Rough figures, taken from calculations and perturbed at random.

Approximate HSE06 predicts the pair binding energy ((O_P-Va_P)⁰ formed from O_P⁺ + Va_P⁻, > 0 is attractive) for O on P's site next to a vacancy of P in zinc-blende InP (F-43m) (remark: the host may rearrange around O_P–v_P(0)) to be about 0.77 eV.
For a system consisting of the crystalline Hf₃MoC₄–amorphous Al₂O₃ interface, with 4.5 O/nm² at the interface (remark: a learned potential made the glass), the approximate r²SCAN unrelaxed work of adhesion is 2.48 J m⁻².
Approximate r2SCAN+rVV10 with HSE06 band edges puts the conduction band offset (CdTe relative to HgCdO₂) for F-43m CdTe(110) on C2/m HgCdO2(100) at 0.97 eV.
The approximate r2SCAN (VASP, relaxed) prediction for the electron Schottky barrier shift ΔφBn of S for Ge in plane 2 (site 5, with 4 Si as neighbours) at a contact of amorphous Ti0.50(Si,Ge)0.50 on Si0.5Ge0.5, wide sample 1 is about -0.3 eV.
Entry for substitutional Sn on Si site 1 (1 Mo and 4 Si neighbors) in layer 1 of the a-Mo₀.₃₃Si₀.₆₇/Si interface (sample 2): approximate HSE06 + SOC bulk-to-site segregation energy = about -0.3 eV.
In the case of a Ti_Ga-Va_O pair in monoclinic Ga₂O₃, the trap level Et − Ev (+/0) from approximate HSE06 is 3.40 eV.
The entry for a vacancy of Si next to interstitial F in 4H-SiC (P63mc) (remark: v_Si–F_i can rearrange into a lower defect) records the approximate r²SCAN trap level Et − Ev (-/2-) as 2.4 eV.
The predicted trap level Et − Ev (2+/+) for Ti on Mg's site next to a vacancy of O in MgO (Fm-3m), using approximate HSE06, is 3.33 eV.
Approximate r²SCAN puts the migration barrier for 3D percolation for vacancy-assisted diffusion of substitutional germanium on scandium sites in bixbyite Sc₂O₃ (charge state -2) at 2.28 eV.
